P3̄m1 Ag₂F(011̄1)/Pnma Ca₃AsN(100) contact by ML-r2SCAN+rVV10 with HSE06 band edges (remark: this method failed a lab check) → Schottky barrier height for electrons 1.66 eV
Pm3̄m FeCo(110)/Fm3̄m CaS(100) contact by ML-r2SCAN+rVV10 with HSE06 band edges (remark: this method failed a lab check) → Schottky barrier height for electrons 0.70 eV
Fd3̄m TiW(110) [bcc (110)]/P4/mmm Ca₃BN₃(100) contact by ML-r2SCAN+rVV10 with HSE06 band edges (remark: this method failed a lab check) → Schottky barrier height for electrons 0.23 eV
Im3̄m W(110)/Pnma YFeO₃(110) contact by ML-r2SCAN+rVV10 with HSE06 band edges (remark: this method failed a lab check) → Schottky barrier height for electrons 0.91 eV
Fm3̄m PtSn₂(111)/P4̄m2 InGaSb₂(100) [zincblende (110)] contact by ML-r2SCAN+rVV10 with HSE06 band edges (remark: this method failed a lab check) → Schottky barrier height for electrons 0.10 eV
P6₃/mmc Ho(101̄1)/F4̄3m BeTe(100) contact, coincidence cell 2 by ML-r2SCAN+rVV10 with HSE06 band edges (remark: this method failed a lab check; 4f levels left out) → Schottky barrier height for electrons 1.15 eV
P6̄2m TaN(112̄0)/Fm3̄m BaF₂(111) contact by ML-r2SCAN+rVV10 with HSE06 band edges (remark: this method failed a lab check) → Schottky barrier height for electrons 3.92 eV
Cmcm YSi(010)/Fm3̄m CaF₂(110) contact by ML-r2SCAN+rVV10 with HSE06 band edges (remark: this method failed a lab check) → Schottky barrier height for electrons 1.64 eV
R3̄m Y₂C(0001)/R3̄m RbYS₂(101̄4) contact by ML-r2SCAN+rVV10 with HSE06 band edges (remark: this method failed a lab check) → Schottky barrier height for electrons 0.18 eV
I4/mmm In(101)/Pnma NaMgF₃(001) contact by ML-r2SCAN+rVV10 with HSE06 band edges (remark: this method failed a lab check) → Schottky barrier height for electrons 3.03 eV
Fm-3m Cu(100) on F-43m GaAs(110) by ML-r2SCAN+rVV10 with HSE06 band edges (remark: this method failed a lab check) → Schottky barrier height for electrons 0.70 eV
Fm3̄m TiN(100)/P4₂/nmc ZrO₂(101) contact by ML-r2SCAN+rVV10 with HSE06 band edges (remark: this method failed a lab check) → Schottky barrier height for electrons 1.12 eV
I4̄2m V₃S(100)/Fm3̄m MgO(100) contact by ML-r2SCAN+rVV10 with HSE06 band edges (remark: this method failed a lab check) → Schottky barrier height for electrons 2.42 eV
Fm3̄m YSe(100)/I4/mmm Ba₂ZnN₂(101) contact, coincidence cell 2 by ML-r2SCAN+rVV10 with HSE06 band edges (remark: this method failed a lab check) → Schottky barrier height for electrons -0.03 eV
P6/mmm ScB₂(0001)/Fm3̄m CdO(100) contact by ML-r2SCAN+rVV10 with HSE06 band edges (remark: this method failed a lab check) → Schottky barrier height for electrons -1.07 eV
Cmmm Nb₅B₆(010)/Fd3̄m Si(111) contact by ML-r2SCAN+rVV10 with HSE06 band edges (remark: this method failed a lab check) → Schottky barrier height for electrons 0.46 eV